Formula; Symmetry; Functional; Real part of the complex refractive index at 589 nm
BeCoAlO4; Pnma; ML-r²SCAN+U shifted to the HSE06 gap; 2.03
monoclinic CsDyO4; P21/c; ML-r²SCAN shifted to the HSE06 gap; 1.77
KCu7Se4; P1; ML-r²SCAN shifted to the HSE06 gap; 3.55
monoclinic K2Cu2CdCl6; C2/m; ML-r²SCAN+rVV10 shifted to the HSE06 gap; 1.82
monoclinic RbGaSe2; C2/c; ML-r²SCAN+rVV10 shifted to the HSE06 gap; 2.27
orthorhombic Cs2NaF3; Cmcm; ML-r²SCAN shifted to the HSE06 gap; 1.51
monoclinic Bi3PS3; P21/m; ML-r²SCAN+rVV10 shifted to the HSE06 gap; 4.19
Sr4Zr2NiAuO9; Pna21; ML-r²SCAN shifted to the HSE06 gap; 2.23
monoclinic FePtSb6; C2/m; ML-r²SCAN+rVV10 shifted to the HSE06 gap; 5.75
triclinic LuVON2; P1; ML-r²SCAN shifted to the HSE06 gap; 3.42
monoclinic ordered K2SrNpTe0.5Se3.5; P2/m; ML-r²SCAN+rVV10 shifted to the HSE06 gap; 2.48
Fe4Ta2O9; Cc; ML-r²SCAN+U shifted to the HSE06 gap; 2.22
MgInNbO4; R-3m; ML-r²SCAN+U shifted to the HSE06 gap; 2.41
rhombohedral Ba7Nb(SnO3)6; R-3; ML-r²SCAN shifted to the HSE06 gap; 2.47
triclinic C9H10BrNO4S; P-1; ML-r²SCAN+rVV10 shifted to the HSE06 gap; 1.78
triclinic copper zirconate; P-1; ML-r²SCAN shifted to the HSE06 gap; 2.23
triclinic CuNi3Sb4O10; P1; ML-r²SCAN+U shifted to the HSE06 gap; 2.27
tetragonal CaGeP2; I-42d; ML-r²SCAN shifted to the HSE06 gap; 3.33
rhombohedral CaPb3Br8; R-3m; ML-r²SCAN+rVV10 shifted to the HSE06 gap; 2.18
hexagonal NaPt2Se3; P63mc; ML-r²SCAN shifted to the HSE06 gap; 3.95
triclinic C12H9AgCl2O2S; P-1; ML-r²SCAN+rVV10 shifted to the HSE06 gap; 1.87
monoclinic Mg3Ga2Ge4O14; C2; ML-r²SCAN shifted to the HSE06 gap; 1.79
CaMgBiI; P3m1; ML-r²SCAN+rVV10 shifted to the HSE06 gap; 3.08
triclinic Ca3AlP3; P-1; ML-r²SCAN+rVV10 shifted to the HSE06 gap; 3.08